Neural-network predictions for materials that may not exist (not simulated directly).

When In₃Pt on an a-Al₂O₃ substrate, with 2 interfacial O atoms per nm² is calculated with ML-r2SCAN (remark: a learned potential made the glass; this method failed a lab check), the effective work function of the metal on the dielectric is 4.59 eV. We ran ML-r2SCAN on Tc₃Co on an a-ZrO₂ substrate (remark: a learned potential made the glass; this method failed a lab check) and found that its effective work function of the metal on the dielectric is 4.28 eV. We ran ML-r2SCAN on crystalline VPt on an a-ZrO₂ substrate (remark: a learned potential made the glass; this method failed a lab check) and found that its effective work function of the metal on the dielectric is 4.22 eV. We ran ML-r2SCAN on Ba₃Ca on an a-HfSiO₄ substrate (remark: a learned potential made the glass; this method failed a lab check) and found that its effective work function of the metal on the dielectric is 3.62 eV. We ran ML-r2SCAN on PdSi on an a-Al₂O₃ substrate (remark: a learned potential made the glass; this method failed a lab check) and found that its effective work function of the metal on the dielectric is 4.32 eV. When crystalline HfN on an a-HfO₂ substrate is calculated with ML-r2SCAN (remark: a learned potential made the glass; this method failed a lab check), the effective work function of the metal on the dielectric is 3.55 eV. When BaAu on an a-SiO₂ substrate is calculated with ML-r2SCAN (remark: a learned potential made the glass; this method failed a lab check), the effective work function of the metal on the dielectric is 2.86 eV. When crystalline Ti₃Hf on an a-HfSiO₄ substrate is calculated with ML-r2SCAN (remark: a learned potential made the glass; this method failed a lab check), the effective work function of the metal on the dielectric is 3.89 eV.